C10H6CoTi6NaO8 (space group No. 2) was studied in ML-r²SCAN+rVV10, where its bulk modulus equals 50.1 GPa.
Sm2ZnNiO6 (space group No. 14) was studied in ML-HSE06, where its electronic permittivity equals 6.17.
amorphous La30Ti26Ta24Si20 oxide was studied in ML-r²SCAN+rVV10 (remark: a learned potential made the glass), where its density equals 5.54 g/cm³.
Rb2SeI2Cl4 (space group No. 146) was studied in ML-r²SCAN+rVV10, where its hole mass equals 1.61 m_e.
Within an ML model of the study of adsorption in HSE06 (starting from r²SCAN's structures), the (001) surface of Sr3Hg3Sn2 (space group Cmcm) is found to have an adsorption energy of O by HSE06 of -0.51 eV.
non-crystalline As–Sb–P–Se (24 at.% As, 28 at.% Sb, 16 at.% P and 32 at.% Se) was studied in ML-r²SCAN+rVV10 (remark: a learned potential made the glass), where its density equals 4.93 g/cm³.
Within ML-r2SCAN, MnNi5Pt6 (space group R3m) is found to have a shear modulus of 92 GPa.
C14H20N2O (space group P4/mmm) was studied in ML-r²SCAN+rVV10, where its mean electron mass equals 4.6 m_e.
Within ML-HSE06 on a learned potential's paths, Zn vacancy (V_Zn) diffusion in ordered Zn0.5Hg0.5S (space group No. 92) (ion charge: 2, path: the easiest) is found to have a migration barrier of 1.02 eV.
CaPu4Zn (space group Pmma) was studied in ML-r2SCAN, where its energy of formation equals -0.06 eV/atom.
Within ML-RPBE, the (100) facet of Cu2Zr3O8 (space group No. 12) is found to have an adsorption energy of N by RPBE of 2.78 eV.
The (011) facet of YPtIn4 (space group No. 63) was studied in ML-RPBE, where its adsorption energy of OH by RPBE equals -1.17 eV.
Within ML-r2SCAN, the (11-20) facet of Mg4BaS5 (space group No. 156) (from the bulk band edges) is found to have an ionization energy of 5.12 eV.
The (211) facet of Fe3Co4Si (space group No. 229) was studied in ML-RPBE, where its adsorption energy of O by RPBE equals -0.62 eV.
Within ML-r2SCAN, Y3TaRu4 (space group No. 123) is found to have a bulk modulus of 148 GPa.
IrNb3(PO4)6 (space group No. 146) was studied in ML-HSE06, where its predicted band gap equals 2.22 eV.
the Al2O3/InNb interface, with 2 O/nm² at the interface was studied in ML-r2SCAN (remark: a learned potential made the glass; this method failed a lab check), where its effective work function equals 4.41 eV.
Within ML-r²SCAN+rVV10, ordered K0.875Li0.125Pb (space group No. 205) is found to have a bulk modulus of 14.2 GPa.
InAs0.0625P0.9375/Al0.5Ga0.5Sb on GaSb(001) was studied in ML-HSE06+SOC (remark: this method failed a lab check), where its hole barrier from the first layer into the second equals -0.60 eV.
SrPtIn (space group No. 189) was studied in ML-r2SCAN, where its energy of formation equals -0.86 eV/atom.
Within ML-HSE06, Ca2Zn3Ga5Sb4Se6 (space group No. 157) is found to have a predicted band gap of 0.12 eV.
the Al(111)/monolayer SnS2 contact was studied in ML-r²SCAN+rVV10 with HSE06 band edges (remark: this method failed a lab check), where its electron barrier equals 0.88 eV.
UMoZr2 (space group Ibam) was studied in ML-PBEsol, where its shear modulus equals 46.2 GPa.
Im-3m K(110)/Pca21 CoAsS(010) was studied in ML-r²SCAN+rVV10 with HSE06 band edges (remark: this method failed a lab check), where its electron barrier equals 0.79 eV.
Within ML-r²SCAN+rVV10, quasi-harmonic to first order, La3AlO6 (space group No. 64) is found to have a mean linear thermal expansion at 300 K by r2SCAN of 8.9 10⁻⁶/K.
non-crystalline BHfOx (B:Hf = 76:24) was studied in ML-r²SCAN+rVV10 (remark: a learned potential made the glass), where its density equals 3.97 g/cm³.
Within ML-r²SCAN+rVV10, the Mg(10-10)/monolayer PtS2 contact is found to have a unrelaxed work of separation of 1.71 J/m².
non-crystalline Sc0.54La0.4Si0.06Ox was studied in ML-HSE06 (remark: a learned potential made the glass), where its predicted gap with tail states equals 5.05 eV.
Within ML-r²SCAN with hybrid band edges, amorphous Zr0.7Ga0.3O1.13N0.48 on 4H-SiC (remark: a learned potential made the glass; this method failed a lab check) is found to have an electron barrier of -0.13 eV.
Within ML-r2SCAN, FeSiAsP (space group No. 62) is found to have a bulk modulus of 141 GPa.
The (20-3) facet of ZnGa2TeSe3 (space group No. 10) was studied in ML-r²SCAN+rVV10, where its ionization energy equals 5.80 eV.
CoTl on amorphous Al2O3 was studied in ML-r2SCAN (remark: a learned potential made the glass), where its unrelaxed work of separation equals 0.28 J/m².